Estimates for ideal, clean interfaces

ML-r2SCAN+rVV10 gives the perovskite SrBiO3(10-1)/tetragonal AlInAs2(112) [zincblende (110)] interface a work of separation W_sep of 2 J/m^2.
ML-r2SCAN+rVV10 predicts that the orthorhombic Mo2C(010)/cubic ScPt(111) interface has a work of separation W_sep of 3.56 J/m^2.
ML-r2SCAN+rVV10 predicts that the orthorhombic Zr2Se(010)/hexagonal CaAgP(10-10) interface (remark: this method failed a lab check: work of separation) has a work of separation W_sep of 2.41 J/m^2.
ML-r2SCAN+rVV10 gives the trigonal TiSe2(0001)/orthorhombic LaOS(110) interface (remark: this method failed a lab check: work of separation) a work of separation W_sep of 0.54 J/m^2.